Rough figures, taken from calculations and perturbed at random

approximate hybrid DFT (HSE06) predicts that the complex formed by P on the Si site and vanadium on the Si site in 4H-silicon carbide has a pair binding energy (P_{Si}^+ + vanadium_{Si}^0 -> (P_{Si}-vanadium_{Si})^+, positive if bound) of 0.15 eV.
approximate hybrid DFT (HSE06) gives the (Se_{Si}–F_{i}) defect complex in diamond cubic silicon (Fd-3m) a pair binding energy (neutral pair from neutral constituents, positive if bound) of 1.21 eV.